Source of all values: a machine-learned model estimating the named method's output, not calculations or measurements. Some random noise has been added.

ML-predicted HSE06 predicts the binding energy (separated minus paired, all defects neutral) for an extra vanadium atom between lattice sites with a single Cr interstitial as its nearest neighbour in SiGe, ordered as zinc blende (the real alloy is random) to be about 1.08 eV.
For the binding energy of the added interstitial for the Sb3V complex in Ge with the Cr_i defect attached (remark: all defects neutral), the ML-predicted HSE06 value is 2.0 eV.
The value we adopt for the ML-predicted HSE06 binding energy of Be on the Ge sublattice and P on the Si sublattice in adjacent positions in the SiGe, ordered as zinc blende (the real alloy is random) lattice (remark: all defects neutral) is 1.64 eV.
Result for an interstitial Cr atom adjacent to vanadium occupying one Ge site in SiGe, ML-predicted HSE06 level, binding energy (drop in energy from two distant neutral defects to one neutral pair): 2.1 eV.
The value we adopt for the ML-predicted HSE06 interstitial trapping energy (energy before capture minus energy after, neutral charge states throughout) of germanium containing interstitial vanadium attached to a complex of one vacancy and three B on adjoining lattice sites is 4.10 eV.
The table lists the ML-predicted HSE06 defect-pair binding energy for the nearest-neighbour pair of substitutional Bi on the Ge site and the N_i defect in SiGe (remark: all defects neutral) as 0.84 eV.
The ML-predicted HSE06 functional places the binding energy (cost of moving the two defects far apart, all species neutral) for a complex of the Pt-on-Ge substitution and Mn at an interstitial site at nearest-neighbour separation in germanium at 1.7 eV.
Applied to a vacant site bordered by one Sn and two Bi in substitutional positions in Si (Fd-3m), ML-predicted HSE06 gives the total binding energy (fully separated minus clustered, neutral charge states throughout) as about 4.3 eV.
The ML-predicted HSE06 prediction for the defect-defect binding energy of SiGe (F-43m) containing substitutional Ni on the Ge site and a single Ni atom replacing Si as nearest neighbours (remark: all defects neutral) is 0.0 eV.
